crystal & space group & theory & mean longitudinal polar phonon [meV] \\
\hline
BaLaAsO5 & P3221 & ML-r2SCAN & 45.9 \\